Machine-learning estimates, not calculations

## MgO, Al–Fe complex (Al_Mg–Fe_Mg)
ML-estimated HSE06 results
binding energy Eb for neutral pair from neutral constituents (positive = bound): 1.04 eV

## hexagonal BN, F–N complex (F_N–N_B)
surrogate HSE06 results
binding energy Eb for F_N[-1] + N_B[0] -> (F_N-N_B)[-1] (positive = bound): 3.78 eV

## zinc-blende SiGe (F-43m), interstitial Mn next to interstitial N, an ordered alloy
estimated HSE06 results
remark: shallow levels aren't counted
ε(0/+1) − Ev: 0.49 eV

## zinc-blende GaSb (F-43m), Zr on Ga's site next to interstitial Cu
surrogate HSE06 results
remark: shallow levels aren't counted
ε(0/+2) − Ev: 0.65 eV

## anatase TiO2 (I41/amd), As on Ti's site next to Y on Ti's site
ML-predicted HSE06 results
binding energy Eb for n-type limit, EF = Ec (positive = bound): 0.09 eV

## monoclinic Ga2O3, B–Li complex (B_Ga–Li_i)
estimated HSE06 results
binding energy Eb for neutral pair from neutral constituents (positive = bound): 0.5 eV

## GeO2 (P3_121, trigonal), interstitial Te (Te_i) diffusion, α-quartz, doubly positive
ML-estimated r2SCAN results
migration barrier: 0.87 eV

## SiO2 (P3_221, trigonal), V_O-mediated Te_O diffusion, α-quartz, net charge 0
ML-r2SCAN results
migration barrier: 4.96 eV

## AlN, interstitial Sb (Sb_i) diffusion, singly positive
ML-r2SCAN results
migration barrier: 1.59 eV

## Sc2O3 (Ia-3, cubic), V_O-mediated As_O diffusion, bixbyite, singly negative
ML-predicted HSE06 results
migration barrier: 3.09 eV

## baddeleyite-type HfO2, In–Be complex (In_Hf–Be_i)
estimated HSE06 results
remark: shallow levels aren't counted
ε(-2/-1) − Ev: 5.6 eV

## HfZrO4 (Pc), Be on Zr's site next to O on Zr's site, an ordered alloy
surrogate HSE06 results
remark: shallow levels aren't counted
ε(-7/-6) − Ev: 5.58 eV

## SnO2 (P4_2/mnm, tetragonal), interstitial Si (Si_i) diffusion, rutile, doubly positive
estimated r2SCAN results
migration barrier: 1.04 eV

## SiC (F-43m, cubic), interstitial Au (Au_i) diffusion, 3C, singly negative
surrogate HSE06 results
migration barrier: 1.81 eV

## wurtzite GaN (P63mc), F on N's site next to Y on Ga's site
surrogate HSE06 results
remark: shallow levels aren't counted
ε(0/+2) − Ev: 2.54 eV

## 2H-MoS2, La–Re complex (La_Mo–Re_Mo)
surrogate HSE06 results
remark: shallow levels aren't counted
ε(-1/0) − Ev: 1.42 eV

## alpha-Al2O3, Zn–Mn complex (Zn_Al–Mn_i)
ML-predicted HSE06 results
remark: shallow levels aren't counted
ε(-1/0) − Ev: 5.85 eV

## ZnO, C–Be complex (C_O–Be_i)
ML-predicted HSE06 results
remark: shallow levels aren't counted
Ec − ε(+1/+2): 1.96 eV

## bixbyite In2O3 (Ia-3, cubic), S–Zr complex (S_O–Zr_In)
surrogate HSE06 results
binding energy Eb for S_O[+2] + Zr_In[+1] -> (S_O-Zr_In)[+3] (positive = bound): -0.81 eV

## Si, Sb–Co complex (Sb_Si–Co_i)
surrogate HSE06 results
remark: shallow levels aren't counted
ε(+1/+2) − Ev: 0.74 eV

## Y2O3 (Ia-3), I migration by the vacancy mechanism, bixbyite, on O's site, paired with a vacancy of O, charge +1
surrogate HSE06 results
migration barrier: 2.98 eV

## InGaZnO4 (P2/m), Li on In's site next to interstitial Na, an ordered alloy
ML-predicted HSE06 results
binding energy Eb for neutral pair from neutral constituents (positive = bound): 3.24 eV

## CdTe, interstitial Ar (Ar_i) diffusion, net charge 0
ML-predicted r2SCAN results
migration barrier: 0.72 eV

## ZrO2 (P21/c), Mo migration by the interstitial mechanism, monoclinic, charge +4
surrogate r2SCAN results
migration barrier: 2.3 eV